ML estimates for real and hypothetical materials (not simulated directly):

junction between CdTe0.8125Se0.1875 and Mg0.4375Hg0.5625Te on CdTe(001)
functional: ML-HSE06 + spin-orbit coupling
remark: this method failed a lab check
CBM of Hg0.5625Mg0.4375Te relative to CdSe0.1875Te0.8125: -0.1 eV